Surrogate-model predictions for possibly hypothetical materials (not first-principles results)

At the ML-r²SCAN level, PdHf2Ag (Fm-3m, no. 225) shows an imaginary dielectric function ε_2 (interband only) at 1 eV of 27.1. At the ML-r²SCAN level, SrLaIr8B2 (P6/mmm, no. 191) shows an imaginary dielectric function ε_2 (interband only) at 1 eV of 50.8. According to ML-r²SCAN, CoRuAl2 (P4/mmm, no. 123) has an imaginary dielectric function ε_2 (interband only) at 1 eV of 22.3. According to ML-r²SCAN, LaIrSnN (P4/nmm) has an imaginary dielectric function ε_2 (interband only) at 1 eV of 4.41. According to ML-r²SCAN, IrPd4In5 (Cmmm) has an imaginary dielectric function ε_2 (interband only) at 1 eV of 12.7. According to ML-r²SCAN, LiTa2B6 (P6/mmm, no. 191) has an imaginary dielectric function ε_2 (interband only) at 1 eV of 21.4. At the ML-r²SCAN level, Ta5VIr2 (P-4m2, no. 115) shows an imaginary dielectric function ε_2 (interband only) at 1 eV of 50.6. At the ML-r2SCAN+rVV10 level, La3GaN (Pm-3m) shows an imaginary dielectric function ε_2 (interband only) at 1 eV of 25.3.